Estimated by a model fitted to DFT

Calculations on vacancy-mediated Te diffusion in BeO (P63mc) (wurtzite, on O's site, paired with a vacancy of O, charge 0) with estimated r2SCAN yield a migration enthalpy of 5.31 eV.
Calculations on vacancy-mediated P_O (V_O partner) in charge state +3 in In2O3 (bixbyite) with surrogate r2SCAN yield a diffusion barrier of 2.08 eV.
With surrogate DFT-r2SCAN, we obtain for interstitial vanadium diffusion in zinc-blende ZnS (q=+3) a migration barrier of 1.31 eV.
Calculations on the 0 state of O on the Si site paired with a Si vacancy in SiC (3C) with surrogate r2SCAN yield a migration barrier of 6.72 eV.
With ML-HSE06, we obtain for interstitial Sr diffusion in HfO2 (Pca21) (polar orthorhombic, charge +2) a migration energy of 2.02 eV.
Calculations on Cd_int in the 0 charge state in InP (F-43m) (zinc-blende) with estimated r2SCAN yield an energy barrier for diffusion (excluding formation) of 0.84 eV.
Calculations on Sn interstitial, q = -1 in Si (diamond-cubic) with surrogate r2SCAN yield a kinetic barrier to long-range diffusion of 0.76 eV.
Calculations on interstitially diffusing Mn in charge state +2 in TiO2 (I41/amd) (anatase) with ML-estimated r2SCAN yield a diffusion barrier of 0.82 eV.
Calculations on Zn_Mo + V_Mo complex in Mo (Im-3m) (bcc) with surrogate r2SCAN yield an energy barrier for diffusion (excluding formation) of 1.47 eV.
Calculations on Au atom at an interstitial site in charge state +2 in YOF (R-3m) (rhombohedral) with ML-HSE06 yield a migration barrier of 1.69 eV.
Calculations on As on interstitial sites [+3] in GeO2 (P42/mnm) (rutile) with ML-predicted r2SCAN yield a rate-limiting migration barrier of 1.97 eV.
With ML-r2SCAN, we obtain for Ni migration by the interstitial mechanism in ZrSiO4 (I41/amd) (zircon-type, charge +1) a migration enthalpy of 0.37 eV.
Calculations on Co_Au bound to a nearest-neighbour Au vacancy in Au (fcc) with estimated r2SCAN yield a hopping barrier for long-range diffusion of 0.44 eV.
Calculations on vacancy-mediated Sn_Ti (V_Ti partner) in TiC (Fm-3m) (rock-salt) with ML-r2SCAN yield a migration enthalpy of 5.29 eV.
With ML-predicted r2SCAN, we obtain for vacancy-mediated K_Co (V_Co partner) in fluorite-type CoSi2 a migration barrier of 2.91 eV.
Calculations on Co_int with charge +2 in bulk hexagonal BN with ML-r2SCAN yield a migration barrier of 0.37 eV.
With ML-HSE06, we obtain for the Au interstitial in charge state +1 in CdTe (zinc-blende) an energy barrier for diffusion (excluding formation) of 0.54 eV.
Calculations on Ni_N bound to a nearest-neighbour N vacancy in WC-type TaN with ML-predicted r2SCAN yield a migration barrier of 4.75 eV.
Calculations on Ca migration by the vacancy mechanism in C (Fd-3m) (diamond-cubic, on C's site, paired with a vacancy of C, charge +2) with ML-r2SCAN yield a migration enthalpy of 8.69 eV.
Calculations on interstitial vanadium diffusion in wurtzite ZnO (P6$_3$mc) (+5 charge state) with ML-estimated r2SCAN yield a migration barrier of 1.48 eV.
Calculations on Co atom at an interstitial site in the +2 charge state in ZrO2 (tetragonal) with surrogate HSE06 yield a diffusion barrier of 2.26 eV.
With ML-predicted HSE06, we obtain for Pt in interstitial configuration with charge 0 in rutile SnO2 a diffusion barrier of 0.88 eV.
With ML-estimated r2SCAN, we obtain for mobile interstitial W carrying total charge +6 in cuprite Cu2O a rate-limiting migration barrier of 1.4 eV.
Calculations on H on interstitial sites with charge +1 in BAs (F-43m) (zinc-blende) with surrogate r2SCAN yield a migration barrier of 0.74 eV.
With estimated r2SCAN, we obtain for migration of interstitial ruthenium in HfSiO4 (I41/amd) (zircon-type, charge 0) a hopping barrier for long-range diffusion of 0.97 eV.
With ML-r2SCAN, we obtain for C on Ti moving with a neighbouring V_Ti in Ti (hcp) a migration barrier of 1.55 eV.
With surrogate HSE06, we obtain for interstitial Pt atoms, q = +2 in rock-salt MgO a migration barrier of 1.31 eV.
With ML-predicted r2SCAN, we obtain for Si atom at an interstitial site in the +4 charge state in fluorite CaF2 a rate-limiting migration barrier of 2.3 eV.
Calculations on mobile interstitial Ta with charge +2 in WSe2 (bulk 2H) with ML-r2SCAN yield a long-range migration barrier of 1.73 eV.
Calculations on migration of interstitial Ti in Y2O3 (Ia-3) (bixbyite, charge 0) with ML-predicted r2SCAN yield a migration barrier of 1.62 eV.